Throughout this document, values are a machine-learned model's estimates of what the named functional would produce, not calculations or measurements. Some random noise has been added.

Evaluating the binding energy E_b (neutral defects, isolated defects minus complex) for interstitial Au next to interstitial Zn in diamond-cubic Ge (Fd-3m) with ML-predicted HSE06 hybrid DFT gives 1.1 eV.
In ML-predicted r2SCAN+rVV10, the relaxed separation work (lower of the values for leaving the impurity on the film or on the substrate) associated with Si-terminated lanthanum oxyorthosilicate (010) coated with gold(111), with silicon at 0.18 monolayer coverage at the boundary (remark: this method failed a lab check: a work of adhesion's change between two substrates) is about 0.9 J/m².
The table lists the ML-predicted r2SCAN+rVV10 work of separation (relaxed separated slabs minus the joined interface, per unit area, with the impurity on its preferred side) for tin(100) deposited over 1.0e15 atoms/cm² of oxygen on corundum-structured alumina(0001) (remark: this method failed a lab check: a work of adhesion's change between two substrates) as about 1.35 J/m².
Question: For one oxygen atom in an interstitial position attached to a vacancy whose nearest neighbours include two P in diamond cubic silicon (Fd-3m, #227), what is the interstitial detachment energy (cost of moving the added interstitial far from the cluster, all species neutral) in ML-predicted HSE06 hybrid DFT? Answer: 2.6 eV.
Using ML-predicted HSE06 hybrid DFT, we find that the binding energy of the complex for neutral defects (isolated defects minus complex) for a vacancy of Ti next to interstitial Na in rutile TiO2 (P42/mnm) is 5.1 eV.
The ML-predicted HSE06 hybrid DFT prediction for the total cluster binding energy of the AsPV complex in diamond cubic silicon (remark: all defects neutral) is 3.4 eV.
Question: For the manganese interstitial at the buried interface of tantalum-covered silicon(110) (remark: an idealized interface), what is the interface segregation energy (referenced to the dopant inside the semiconductor, negative if the best interface site attracts it) in ML-predicted r2SCAN meta-GGA? Answer: -2.4 eV.
For reference, the ML-predicted r2SCAN meta-GGA work of separation after relaxation for gold(001) in contact with vanadium carbide (001) across an interface containing nitrogen at a dose of 3.2e14 cm^-2 (remark: not checked against measurements) is 0.42 J/m².
At the ML-predicted r2SCAN meta-GGA level, the segregation energy per atom (most stable interface position minus a position inside the semiconductor) for one niobium atom in an interstitial position at the interface of a-Si0.6Ca0.4O1.16N0.29 on SiGe(001) (remark: an idealized interface; a learned potential made the glass) is -2.23 eV.
The entry for palladium silicide (0001) covered first with 0.88 ML of oxygen and then with iridium(111) (remark: this method has passed no lab check, and failed one on pairs that react) records the ML-predicted r2SCAN+rVV10 relaxed work of separation as 2.28 J/m².
For a defect pair in 1L-WS2 with the C_S substitutional defect next to one iron atom adsorbed on the sheet, we find the ML-predicted HSE06 hybrid DFT pairing energy (isolated neutral defects minus neutral pair, positive if bound) to be 2.74 eV.
The ML-predicted r2SCAN meta-GGA best-site segregation energy (interface minus semiconductor interior) for barium monogermanide on silicon(111) with one vanadium atom in an interstitial position at the interface (remark: an idealized interface) is about -1.2 eV.
When a layer of silver(111) on a substrate of Ca-terminated calcium stannate (010) with an amount of fluorine equivalent to 3/4 ML sandwiched between them (remark: not checked against measurements) is treated with ML-predicted r2SCAN meta-GGA, the film-substrate work of separation (including relaxation, with the impurity remaining on the surface where it is more stable) is about 0.9 J/m².
ML-predicted HSE06 hybrid DFT binding energy (positive if they attract) (between neutral defects) for a pair made of a Ga substitutional and a vanadium substitutional in α-germanium: 0.5 eV.
According to ML-predicted r2SCAN+rVV10, the work of separation after relaxation for the copper(001)/antimony trioxide (100) stack with 3.8 atoms/nm² of chlorine between the layers (remark: this method failed a lab check: a work of adhesion's change between two substrates) equals 0.35 J/m².
Evaluating the capture energy (drop in energy on adding one neutral interstitial to the neutral cluster) for the complex formed when one molybdenum atom in an interstitial position joins a vacancy decorated with three Ga on adjacent substitutional sites in diamond cubic Si with ML-predicted HSE06 hybrid DFT gives 2.0 eV.
